Properties predicted by machine learning for real and hypothetical materials

ML-DFT (r2SCAN) predicts that the point defect V_Pd (q = 0) in Tb2Cd6Pd2PbSe2 (#123) (Pd-rich regime) has a formation energy of 1.42 eV.
ML-r2SCAN+rVV10 predicts that bilayer HfSnS (remark: this method failed a lab check) has an energy per unit area required to separate the layers of 0.432 J m⁻².
ML-r2SCAN with HSE06 band edges gives the point defect N_P in AlSiP (#156) (growth conditions giving the lowest defect formation energy) (remark: further charges may be stable) a formation energy with the Fermi level at midgap of 1.65 eV.
ML-r2SCAN+rVV10 predicts that Ca2ZrO4 (#55) has a CBM effective mass of 0.95 m₀.
ML-DFT (r2SCAN) gives the Mo6WO3(0001) surface (#194) a vacuum work function of 5.76 eV.
ML-hybrid DFT (HSE06) gives MnOTeS2 (#2) an estimated electronic band gap of 0.77 eV.
ML-DFT (r2SCAN) predicts that Mn2GaSe3S (#8) has a B0 of 43.0 GPa.
ML-r2SCAN+rVV10 gives NbBr3 (#8) an elastic shear modulus of 12.6 GPa.